# Output of a DFT surrogate for real and hypothetical materials (not first-principles results)

V(110) on LiNbO3(11−20) (lithium niobate structure) / ML-r²SCAN+rVV10 with HSE06 band edges / Schottky barrier to the conduction band 0.71 eV
lead(111) on top of Sr-terminated strontium hafnate (010) (orthorhombic perovskite structure) / ML-r²SCAN+rVV10 with HSE06 band edges / Schottky barrier to the conduction band 2.75 eV
potassium(110) on top of hafnium oxide (−111) (baddeleyite structure) / ML-r²SCAN+rVV10 with HSE06 band edges / Schottky barrier to the conduction band 0.71 eV
RuAl(110) on Sr-ended SrHfO3(010) (orthorhombic perovskite structure) / ML-r²SCAN+rVV10 with HSE06 band edges / Schottky barrier to the conduction band 2.39 eV
Ti(0001) on ThO2(111) (fluorite structure) / ML-r²SCAN+rVV10 with HSE06 band edges / Schottky barrier to the conduction band 1.42 eV
cobalt(0001) on top of zinc oxide (10−10) (wurtzite structure) / ML-r²SCAN+rVV10 with HSE06 band edges / Schottky barrier to the conduction band 0.14 eV
CuAu(101) on top of lithium metasilicate (100) (lithium metasilicate structure) / ML-r²SCAN+rVV10 with HSE06 band edges / Schottky barrier to the conduction band 3.85 eV
Pb(001) on C(111) (diamond structure) / ML-r²SCAN+rVV10 with HSE06 band edges / Schottky barrier to the conduction band 3.78 eV
lithium(110) on top of silica(0001) (quartz structure) / ML-r²SCAN+rVV10 with HSE06 band edges / Schottky barrier to the conduction band 0.99 eV
nickel monoaluminide (110) on top of lanthanum indate (100) (orthorhombic perovskite structure) / ML-r²SCAN+rVV10 with HSE06 band edges / Schottky barrier to the conduction band 1.23 eV
hafnium(0001) on top of germanium dioxide (100) (rutile structure) / ML-r²SCAN+rVV10 with HSE06 band edges / Schottky barrier to the conduction band 0.17 eV
platinum(111) on top of strontium fluoride (110) (fluorite structure) / ML-r²SCAN+rVV10 with HSE06 band edges / Schottky barrier to the conduction band 5.29 eV
Ni(111) on YPO4(100) (zircon structure) / ML-r²SCAN+rVV10 with HSE06 band edges / Schottky barrier to the conduction band 3.74 eV
titanium nitride (001) on top of tungsten trioxide (001) (monoclinic tungsten trioxide structure) / ML-r²SCAN+rVV10 with HSE06 band edges / Schottky barrier to the conduction band 0.10 eV
Co(0001) on HfO2(111) (baddeleyite structure) / ML-r²SCAN+rVV10 with HSE06 band edges / Schottky barrier to the conduction band 1.90 eV
platinum(111) on top of scandium oxide (110) (bixbyite structure) / ML-r²SCAN+rVV10 with HSE06 band edges / Schottky barrier to the conduction band 3.06 eV